Fm3̄m TaC(100) contact to Fm3̄m LiF(100) / ML-r2SCAN+rVV10 with HSE06 band edges (remark: this method failed a lab check) / electron barrier 4.95 eV
Li₂La₂CdGe₂Te₈ [I4̄] / ML-r2SCAN+rVV10 / mean lattice thermal conductivity with one isotope of each element at 300 K by the Boltzmann equation in r2SCAN 0.62 W/(m K)
amorphous Sb29Ga16Se47Te8 / ML-r2SCAN with HSE06's shift (remark: a learned potential made the glass; this method failed a lab check) / estimated Tauc gap 1.15 eV
amorphous Si92Nb8 oxide / ML-r2SCAN with HSE06's shift (remark: a learned potential made the glass; this method failed a lab check) / estimated Tauc gap 5.40 eV
amorphous Sb24Te35Se41 / ML-r2SCAN+rVV10 (remark: a learned potential made the glass) / formation energy -0.04 eV/atom
largely disordered Al₃Ir on top of a-HfSiO₄ / ML-DFT-r2SCAN (remark: a learned potential made the glass; this method failed a lab check) / effective work function 3.94 eV
Cs₂Y₂NpS₆(100) slab [C2/m] / ML-DFT-r2SCAN / ionization potential 2.52 eV
magnesium dibromide [R3̄m], interstitial magnesium diffusion, ion charge: 2, path: the easiest / ML-r2SCAN+U+rVV10 on a learned potential's paths / migration barrier 0.81 eV